Surrogate-model predictions

According to estimated r2SCAN+rVV10, rhombohedral Bi$_{2}$Te$_{3}$ (0001) grown on cubic CuCl (100) has a separation work of 0.43 J/m^2.

According to estimated r2SCAN+rVV10, rock-salt KH (100) grown on tetragonal Sr$_{3}$Ti$_{2}$O$_{7}$ (001) has a separation work of 0.85 J/m^2.